These calculated values have been blurred a little, so none is exact

With approximate DFT-r2SCAN, we obtain for diffusion of the Y_Ga-V_Ga complex in gallium antimonide (GaSb) [F-43m] (zinc-blende, -3 charge state) (remark: The lowest form's or the saddle's largest moves, in the smaller cell and then in HSE06, add up to over 0.8 Å, so HSE06's value is less sure) a migration barrier (in all three dimensions) of 1.71 eV.

Calculations on Li hopping between interstitial positions in hafnium oxide (HfO₂) [P2₁/c] (monoclinic, +1 charge state) with approximate DFT-HSE06 yield a migration barrier (within the (1 0 0) plane) of 1.19 eV.

Calculations on In on Sn's site next to N on O's site in rutile SnO2 [P42/mnm] with approximate DFT-HSE06 yield a binding energy (positive if they attract) (In_Sn(-1) + N_O(0) → In_Sn–N_O(-1)) of 0.16 eV.

Calculations on Pt hopping between interstitial positions in lanthanum aluminate (LaAlO₃) [R-3c] (rhombohedral, +2 charge state) with approximate DFT-r2SCAN yield a migration barrier (in all three dimensions) of 3.25 eV.

Calculations on the Si–As complex (Si_C–As_C) in carbon (C) [Fd-3m] with approximate DFT-HSE06 yield a transition level above valence band (+1/-1) of 5.29 eV.

With approximate DFT-HSE06, we obtain for diffusion of the Li_Zn-V_Zn complex in zinc oxide (ZnO) [P6₃mc] (wurtzite, -3 charge state) (remark: The guest and the vacancy have formal charges of one sign, so they may repel, and be kept together only by the definition) a migration barrier (within the (0 0 1) plane) of 1.36 eV.

Calculations on the Zn–Zn complex (Zn_Al–Zn_Al) in α-alumina with approximate DFT-HSE06 yield a transition level above valence band (+1/0) of 0.58 eV.

Calculations on the vacancy–Al complex (V_N–Al_Ga) in alpha-gallium nitride with approximate DFT-HSE06 yield a binding energy (positive if they attract) (Al_Ga(0) + v_N(+3) → Al_Ga–v_N(+3)) of 0.42 eV.